{"formula": "NdTlS₂", "sg": "R3̄m, rhombohedral", "case": "Cl substituting for S (Cl(S))", "xc": "an ML model of the study of a defect (r2SCAN+rVV10, against HSE06's band edges)", "remark": "further charges may be stable", "mid-gap defect formation energy in the most favourable chemical-potential limit [eV]": 0.76}
{"formula": "NH₄Ba₂BO₃Cl₂", "sg": "R3, rhombohedral", "xc": "ML-r2SCAN+rVV10", "m_e* [m_0]": 0.48}
{"formula": "CuNiFe₂", "sg": "I4/mmm, tetragonal", "xc": "ML-r2SCAN", "plasma frequency [eV]": 6.72}
{"formula": "Ca₂AgNi₂As₃O₁₂", "sg": "P2₁/c, monoclinic", "xc": "ML-r2SCAN+U", "hole effective mass m_h* [m_0]": 13.0}
{"formula": "Hf₄N₅", "sg": "I4/m, tetragonal", "case": "(123) slab", "xc": "ML-RPBE", "E_ads of CO (RPBE) [eV]": -0.77}
{"formula": "Pd₃IrGe₄", "sg": "Pm, monoclinic", "case": "(111̄) slab", "xc": "ML-r2SCAN", "E_surf [J m-2]": 1.28}
{"formula": "PbHfO3/KNbO3 on Sr0.5Pb0.5Zr0.25Sn0.75O3(001)", "xc": "an ML model of a dielectric-dependent hybrid+SOC", "remark": "this method failed a lab check", "barrier height for electrons going from PbHfO₃ to KNbO₃ [eV]": -1.25}
{"formula": "NiAs₂/BeTe (001) interface", "xc": "ML-r2SCAN with HSE06 band edges", "remark": "this method failed a lab check", "φ_Bn [eV]": 1.96}
{"formula": "Al₃In₂Pd₄Co₂Sc₅", "sg": "I4̄m2, tetragonal", "xc": "ML-r2SCAN", "shear modulus μ [GPa]": 50}
{"formula": "LaInO3/KTaO3 on CaSnO3(001)", "xc": "an ML model of a dielectric-dependent hybrid+SOC", "remark": "this method failed a lab check", "barrier height for electrons going from LaInO₃ to KTaO₃ [eV]": -1.54}
{"formula": "Pd₃NaSi₂", "sg": "Imma, orthorhombic", "xc": "ML-r2SCAN", "enthalpy of formation [eV atom⁻¹]": -0.58}
{"formula": "Bi2Nb5O9", "sg": "P4/mmm", "case": "neutral O vacancy, O-rich", "xc": "ML-r2SCAN", "E_f [eV]": 5.12}